Estimated by a model fitted to DFT

[ML-estimated HSE06] fluorite-type CaF₂, Mo hopping between interstitial positions, 3+ charge state: migration barrier = 2.52 eV
[surrogate HSE06] tetragonal GeO₂, (Sr(Ge)–Fᵢ) defect complex (remark: shallow levels aren't counted): transition level above valence band (-2/-3) = 2.24 eV
[ML-HSE06] theta-Al₂O₃, complex of an interstitial Li atom and an interstitial vanadium atom: binding energy (positive if they attract) (Li_i(+1) + vanadium_i(+2) → Li_i–vanadium_i(+3)) = -0.93 eV
[ML-HSE06] β-Si₃N₄, (Hᵢ–Nᵢ) defect complex (remark: shallow levels aren't counted): transition level above valence band (0/-2) = 3.54 eV
[surrogate HSE06] A-type La₂O₃, (Al(La)–C(La)) defect complex: binding energy (positive if they attract) (Al_La(+1) + C_La(+4) → Al_La–C_La(+5)) = 0.27 eV
[estimated HSE06] HfZrO₄ (Pc), (W(Hf)–V(Hf)) defect complex, atomically ordered alloy: binding energy (positive if they attract) (W_Hf(-3) + v_Hf(-4) → W_Hf–v_Hf(-7)) = -1.25 eV
[ML-predicted r2SCAN] polar orthorhombic HfO₂, P hopping between interstitial positions, 1+ charge state: migration barrier = 1.02 eV
[ML-predicted HSE06] Si2N2O (Cmc21), Ga on Si's site next to Te on N's site (remark: shallow levels aren't counted): transition level above valence band (+1/0) = 1.41 eV
[surrogate HSE06] diamond cubic Si (Fd-3m), Ag on Si's site next to interstitial Cr (remark: shallow levels aren't counted): transition level above valence band (+1/0) = 0.41 eV
[estimated HSE06] 2H-MoS₂ (P6₃/mmc), (Hf(Mo)–Ti(Mo)) defect complex: binding energy (positive if they attract) (between neutral defects) = 0.17 eV
[ML-HSE06] β-Ga₂O₃ (C2/m), (B(Ga)–Ca(Ga)) defect complex: binding energy (positive if they attract) (B_Ga(+1) + Ca_Ga(0) → B_Ga–Ca_Ga(+1)) = 0.98 eV
[ML-HSE06] zinc-blende CdTe (F-43m), (Fe(Cd)–Nb(Cd)) defect complex: binding energy (positive if they attract) (Fe_Cd(0) + Nb_Cd(+1) → Fe_Cd–Nb_Cd(+1)) = 0.11 eV